Approximate values from a learned model for possibly hypothetical materials

With ML-r2SCAN+U shifted to the HSE06 gap, we obtain for RbCo(CrO<sub>4</sub>)<sub>2</sub> in P-1, no. 2 a lowest photon energy with direct absorption coefficient α<sub>dir</sub> ≥ 1 μm⁻¹ of 3.07 eV.

Calculations on Rb<sub>2</sub>ReI<sub>2</sub>Cl<sub>4</sub> in C2/m, no. 12 with ML-r2SCAN shifted to the HSE06 gap with spin–orbit coupling yield a lowest photon energy with direct absorption coefficient α<sub>dir</sub> ≥ 1 μm⁻¹ of 2.53 eV.

Calculations on K<sub>2</sub>HgCl<sub>2</sub> in Cmcm, no. 63 with ML-r2SCAN+rVV10 shifted to the HSE06 gap yield a lowest photon energy with direct absorption coefficient α<sub>dir</sub> ≥ 1 μm⁻¹ of 2.35 eV.

With ML-r2SCAN+rVV10 shifted to the HSE06 gap, we obtain for Ta3TeCl4Br3 in P3m1 a lowest photon energy with direct absorption coefficient α<sub>dir</sub> ≥ 1 μm⁻¹ of 1.54 eV.

Calculations on La<sub>4</sub>Hf<sub>3</sub>O<sub>12</sub> in P-1, no. 2 with ML-r2SCAN shifted to the HSE06 gap yield a lowest photon energy with direct absorption coefficient α<sub>dir</sub> ≥ 1 μm⁻¹ of 5.88 eV.

Calculations on Ba<sub>2</sub>Ti<sub>13</sub>O<sub>22</sub> in C2, no. 5 with ML-r2SCAN+U shifted to the HSE06 gap yield a lowest photon energy with direct absorption coefficient α<sub>dir</sub> ≥ 1 μm⁻¹ of 1.39 eV.

Calculations on CaLaCuSbO<sub>6</sub> in Pc, no. 7 with ML-r2SCAN shifted to the HSE06 gap yield a lowest photon energy with direct absorption coefficient α<sub>dir</sub> ≥ 1 μm⁻¹ of 3.67 eV.

Calculations on C<sub>10</sub>H<sub>14</sub>ClMnN<sub>5</sub>O<sub>5</sub> in P-1, no. 2 with ML-r2SCAN+rVV10 shifted to the HSE06 gap yield a lowest photon energy with direct absorption coefficient α<sub>dir</sub> ≥ 1 μm⁻¹ of 3.26 eV.

Calculations on CdMnTeO<sub>6</sub> in P2<sub>1</sub>/c, no. 14 with ML-r2SCAN+U shifted to the HSE06 gap yield a lowest photon energy with direct absorption coefficient α<sub>dir</sub> ≥ 1 μm⁻¹ of 3.69 eV.

Calculations on Fr<sub>2</sub>IF in P4/nmm, no. 129 with ML-r2SCAN+rVV10 shifted to the HSE06 gap yield a lowest photon energy with direct absorption coefficient α<sub>dir</sub> ≥ 1 μm⁻¹ of 4.70 eV.

With ML-r2SCAN shifted to the HSE06 gap with spin–orbit coupling, we obtain for CsSrRhF<sub>6</sub> in P312, no. 149 a lowest photon energy with direct absorption coefficient α<sub>dir</sub> ≥ 1 μm⁻¹ of 4.79 eV.

With ML-r2SCAN shifted to the HSE06 gap, we obtain for CaMnSe2 in I-42d a lowest photon energy with direct absorption coefficient α<sub>dir</sub> ≥ 1 μm⁻¹ of 3.61 eV.

Calculations on TiMoCl2O4 in Pnma with ML-r2SCAN shifted to the HSE06 gap yield a lowest photon energy with direct absorption coefficient α<sub>dir</sub> ≥ 1 μm⁻¹ of 3.04 eV.

With ML-r2SCAN+rVV10 shifted to the HSE06 gap, we obtain for KSrBr6 in R-3 a lowest photon energy with direct absorption coefficient α<sub>dir</sub> ≥ 1 μm⁻¹ of 2.24 eV.

Calculations on Na<sub>3</sub>KOs<sub>2</sub>O<sub>8</sub> in P-3m1, no. 164 with ML-r2SCAN shifted to the HSE06 gap yield a lowest photon energy with direct absorption coefficient α<sub>dir</sub> ≥ 1 μm⁻¹ of 2.44 eV.

With ML-r2SCAN+rVV10 shifted to the HSE06 gap, we obtain for GaSe2 in Pm a lowest photon energy with direct absorption coefficient α<sub>dir</sub> ≥ 1 μm⁻¹ of 1.58 eV.

Calculations on Cs<sub>3</sub>MnPb<sub>2</sub>I<sub>9</sub> in Pm, no. 6 with ML-r2SCAN+U+rVV10 shifted to the HSE06 gap yield a lowest photon energy with direct absorption coefficient α<sub>dir</sub> ≥ 1 μm⁻¹ of 2.94 eV.

Calculations on chromium trioxide (CrO<sub>3</sub>) in Pnna, no. 52 with ML-r2SCAN shifted to the HSE06 gap yield a lowest photon energy with direct absorption coefficient α<sub>dir</sub> ≥ 1 μm⁻¹ of 3.42 eV.

Calculations on Nd<sub>3</sub>MnGaS<sub>7</sub> in P6<sub>3</sub>, no. 173 with ML-r2SCAN shifted to the HSE06 gap yield a lowest photon energy with direct absorption coefficient α<sub>dir</sub> ≥ 1 μm⁻¹ of 3.07 eV.

Calculations on Cs<sub>2</sub>AgYBr<sub>4</sub>Cl<sub>2</sub> in I4/mmm, no. 139 with ML-r2SCAN+rVV10 shifted to the HSE06 gap yield a lowest photon energy with direct absorption coefficient α<sub>dir</sub> ≥ 1 μm⁻¹ of 4.93 eV.

Calculations on CaTeS3 in Cmcm with ML-r2SCAN shifted to the HSE06 gap yield a lowest photon energy with direct absorption coefficient α<sub>dir</sub> ≥ 1 μm⁻¹ of 1.53 eV.

Calculations on C<sub>22</sub>H<sub>18</sub>ZnN<sub>10</sub>O<sub>14</sub>S<sub>4</sub> in P-1, no. 2 with ML-r2SCAN+rVV10 shifted to the HSE06 gap yield a lowest photon energy with direct absorption coefficient α<sub>dir</sub> ≥ 1 μm⁻¹ of 2.72 eV.

With ML-r2SCAN+rVV10 shifted to the HSE06 gap, we obtain for Rb<sub>2</sub>BiYTe<sub>4</sub> in P2/m, no. 10 a lowest photon energy with direct absorption coefficient α<sub>dir</sub> ≥ 1 μm⁻¹ of 2.27 eV.

Calculations on Na2Ba4Mo2O11 in P1 with ML-r2SCAN shifted to the HSE06 gap yield a lowest photon energy with direct absorption coefficient α<sub>dir</sub> ≥ 1 μm⁻¹ of 4.15 eV.